Surrogate-model predictions

formula  theory  remark  result
P-3m1 Co<sub>2</sub>AlSi<sub>2</sub> (01-11)/I4/mmm TiAl<sub>3</sub> (112) interface  ML-predicted r2SCAN+rVV10  -  ideal work of separation (W<sub>sep</sub>) 2.86 J/m^2
I4<sub>1</sub>/a SrZnF<sub>4</sub> (112)/R-3c CaCO<sub>3</sub> (10-14) interface  ML-predicted r2SCAN+rVV10  -  ideal work of separation (W<sub>sep</sub>) 0.8 J/m^2
Fm-3m ZrN(100) on I4/mmm Sr2ZnN2(110)  ML-predicted r2SCAN+rVV10  this method failed a lab check: work of separation  ideal work of separation (W<sub>sep</sub>) 1.47 J/m^2
P-43n Ag3PO4(110) on I-42d CuGaTe2(110)  ML-predicted r2SCAN+rVV10  -  ideal work of separation (W<sub>sep</sub>) 0.84 J/m^2
Fd-3m Mg<sub>2</sub>GeO<sub>4</sub> (110)/P6<sub>3</sub>/mmc MoSe<sub>2</sub> (0001) interface  ML-predicted r2SCAN+rVV10  -  ideal work of separation (W<sub>sep</sub>) 0.39 J/m^2
Pm-3m FeNi<sub>3</sub> (111)/Pm-3m LuPd (111) interface  ML-predicted r2SCAN+rVV10  -  ideal work of separation (W<sub>sep</sub>) 3.4 J/m^2
C2/m NbTe<sub>2</sub> (20-1)/P4<sub>2</sub>/mnm MoO<sub>2</sub> (100) interface  ML-predicted r2SCAN+rVV10  -  ideal work of separation (W<sub>sep</sub>) 0.36 J/m^2
I4<sub>1</sub>/amd Sn (110)/P-62m CaAgP (10-10) interface  ML-predicted r2SCAN+rVV10  this method failed a lab check: work of separation  ideal work of separation (W<sub>sep</sub>) 1.46 J/m^2
Pnma Cr<sub>3</sub>C (001)/Fm-3m Rh (111) interface  ML-predicted r2SCAN+rVV10  -  ideal work of separation (W<sub>sep</sub>) 5.97 J/m^2
P63/mmc Tc(10-11) on Imm2 SrSi6N8(010)  ML-predicted r2SCAN+rVV10  this method failed a lab check: work of separation  ideal work of separation (W<sub>sep</sub>) 2.77 J/m^2
Fm-3m Co<sub>2</sub>MnSn (111)/F-43m GaAs (111)B interface  ML-predicted r2SCAN+rVV10  this method failed a lab check: work of separation  ideal work of separation (W<sub>sep</sub>) 2.97 J/m^2
Pm-3m TiIr<sub>3</sub> (110)/Fdd2 Sr<sub>3</sub>P<sub>4</sub> (010) interface  ML-predicted r2SCAN+rVV10  this method failed a lab check: work of separation  ideal work of separation (W<sub>sep</sub>) 3.23 J/m^2
Pm-3m HoHg(110) on Fm-3m RbF(100)  ML-predicted r2SCAN+rVV10  this method failed a lab check: work of separation  ideal work of separation (W<sub>sep</sub>) 0.57 J/m^2
Pmmn TaNi3(010) on Fm-3m LaH2(110)  ML-predicted r2SCAN+rVV10  -  ideal work of separation (W<sub>sep</sub>) 2.6 J/m^2
Pm-3m BaMoO<sub>3</sub> (111)/Pm-3m TlBr (110) interface  ML-predicted r2SCAN+rVV10  this method failed a lab check: work of separation  ideal work of separation (W<sub>sep</sub>) 1.17 J/m^2
P4/mmm MnPt(110) on P63/mmc Ti3AlC2(0001)  ML-predicted r2SCAN+rVV10  -  ideal work of separation (W<sub>sep</sub>) 4.35 J/m^2
Cu(001) on RuSi(110) (caesium chloride structure)  ML-predicted r2SCAN+rVV10  this method has passed no lab check, and failed one on pairs that react  separation work 3.18 J/m^2
Ti(0001) on Ga2O3(11−20) (corundum structure)  ML-predicted r2SCAN+rVV10  this method failed a lab check: a work of adhesion's change between two substrates  separation work 4.76 J/m^2
P6/mmm YSi2(10-11) on R3m KBrO3(11-20)  ML-predicted r2SCAN+rVV10  this method failed a lab check: work of separation  ideal work of separation (W<sub>sep</sub>) 2.34 J/m^2
Pnma Ru<sub>2</sub>Si (010)/P-4m2 InGaAs<sub>2</sub> (100) [zincblende (110)] interface  ML-predicted r2SCAN+rVV10  this method failed a lab check: work of separation  ideal work of separation (W<sub>sep</sub>) 2.29 J/m^2
P42/mnm Ti2N(210) on Cmcm NaAlF4(010)  ML-predicted r2SCAN+rVV10  this method failed a lab check: work of separation  ideal work of separation (W<sub>sep</sub>) 0.32 J/m^2
P6<sub>3</sub>/mmc Ru (10-10)/Cmcm Pd<sub>3</sub>Te<sub>2</sub> (110) interface  ML-predicted r2SCAN+rVV10  -  ideal work of separation (W<sub>sep</sub>) 3.2 J/m^2
Pa-3 MgSe<sub>2</sub> (100)/F-43m SiC (100) interface  ML-predicted r2SCAN+rVV10  -  ideal work of separation (W<sub>sep</sub>) 2.79 J/m^2
Si<sub>3</sub>N<sub>4</sub> (10−10) (β-silicon nitride structure) with a Zn (0001) overlayer  ML-predicted r2SCAN+rVV10  this method failed its lab check  separation work 0.97 J/m^2